{"compound": "a-Mg71N15H8O6 (density 2.630 g/cm³)", "method": "ML-r2SCAN+rVV10", "remark": "a learned potential made the glass", "modulus of elasticity in tension [GPa]": 92}
{"compound": "Sn3PoS8", "space_group": "R-3m", "method": "ML-r2SCAN+rVV10", "CBM effective mass [m0]": 0.4}
{"compound": "amorphous Fe31B50La19", "method": "ML-DFT-r2SCAN", "remark": "a learned potential made the glass", "density [g/cm³]": 6.2}
{"compound": "ScOCl", "space_group": "P4/nmm", "system": "S_Cl", "method": "ML-r2SCAN with HSE06 band edges", "remark": "further charges may be stable", "acceptor ionization energy (-1/0) [eV]": 2.3}